Estimates, from a fitted model

Columns: ML-estimated thermal conductivity [W/(m K)]; ML-estimated Debye temperature [kelvins]
In0.18Ga0.82N 28.4, 562
tetragonal Fe0.96Nd0.04ClO (space group P4/nmm) 6.8, 279
F2Se2N 1.39, 170
dipotassium pentaselenide 0.90, 173
BaGd2Se4 1.20, 214